Calculated results with some random noise added

Calculations on the 1NN complex of Cu at an interstitial site with Si substituting for Hf in monoclinic HfO2 with approximate HSE06 yield a +3/+2 level relative to the VBM of 0.34 eV.